Calculated results with some random noise added

* monoclinic hafnium dioxide, nearest-neighbor In_Hf–Sr_Hf pair: approximate HSE (remark: the host may rearrange around In_Hf–Sr_Hf(+2); the host may rearrange around In_Hf–Sr_Hf(0)) transition level below conduction band (+2/0) 5.79 eV
* monoclinic HZO in Pc, no. 7, nearest-neighbor H_i–O_i pair, chemically ordered alloy: approximate HSE transition level below conduction band (-1/-3) 1.2 eV
* wurtzite aluminum nitride in P63mc, no. 186, nearest-neighbor Li_Al–Va_N pair: approximate HSE transition level below conduction band (0/-1) 3.26 eV
* diamond (carbon), nearest-neighbor N_C–Si_C pair: approximate HSE transition level below conduction band (+1/0) 1.78 eV